Machine-learning estimates, not calculations

alpha-quartz silicon dioxide (P3<sub>2</sub>21, #154), vacancy–iron complex (V<sub>Si</sub>–Fe<sub>Si</sub>)
functional: ML-predicted HSE06
remark: shallow levels aren't counted
charge-state transition level (0/−) referenced to the VBM: 2.37 eV